| Crystal | Space group | Functional | Hole mass [m_e] |
|---|---|---|---|
| Ba3ScBiWS9 | R-3, No. 148 | ML-r2SCAN+rVV10 | 0.9 |
| BaSnSiS4 | Cm, No. 8 | ML-r2SCAN+rVV10 | 1.1 |
| ZrS2AuBr | P-1, No. 2 | ML-r2SCAN+rVV10 | 0.8 |
| NaCuAsO4 | Cmce, No. 64 | ML-r2SCAN | 5 |
| Na3La2AcS6 | R32, No. 155 | ML-r2SCAN+rVV10 | 2.0 |
| Cs4K6Rb5Gd5F30 | C2/c, No. 15 | ML-r2SCAN | 48 |
| CaHfV2O7 | C2, No. 5 | ML-r2SCAN+U | 5 |
| Cr2S2Cl7 | P4/n, No. 85 | ML-r2SCAN+rVV10 | 17 |
| C15H15AlSe2 | R32, No. 155 | ML-r2SCAN+rVV10 | 6 |
| Ca5SnSe6 | C2/m, No. 12 | ML-r2SCAN | 2.0 |
| Al8SiSn2GeTe4 | I-42m, No. 121 | ML-r2SCAN+rVV10 | 0.5 |
| Sn4Cu4S9 | Pnma, No. 62 | ML-r2SCAN | 1.2 |